Surrogate-model predictions

[estimated HSE06] zinc-blende AlAs (F-43m), O on As's site next to interstitial Fe (remark: shallow levels aren't counted): (-/0) charge transition level above the VBM = 1.51 eV
[ML-HSE06] monoclinic hafnium oxide (P21/c), tin incorporated on the hafnium sublattice paired with the vanadium interstitial: binding energy (isolated defects minus complex) for neutral defects = 0.51 eV
[estimated HSE06] 3C-silicon carbide, boron incorporated on the carbon sublattice paired with the potassium interstitial: binding energy (isolated defects minus complex) for EF = Ev + Eg/2 = 0.88 eV
[estimated HSE06] diamond-cubic Ge (Fd-3m), Ga on Ge's site next to interstitial Be (remark: shallow levels aren't counted): (-/+) charge transition level above the VBM = 0.7 eV
[ML-estimated HSE06] monoclinic ZrO2 (P21/c), Cl on O's site next to Hf on Zr's site (remark: shallow levels aren't counted): (0/+) charge transition level above the VBM = 4.77 eV
[ML-predicted r2SCAN] diamond-cubic silicon (Fd-3m), Ti_i diffusion, q=+2: migration barrier = 1.48 eV
[ML-HSE06] sphalerite zinc selenide, carbon incorporated on the zinc sublattice paired with the cobalt interstitial: binding energy (isolated defects minus complex) for C_Zn^2- + Co_i^+ -> (C_Zn-Co_i)^- = 1.98 eV
[estimated HSE06] zinc-blende gallium antimonide, iron incorporated on the gallium sublattice paired with the beryllium interstitial: binding energy (isolated defects minus complex) for n-type limit, EF = Ec = 0.27 eV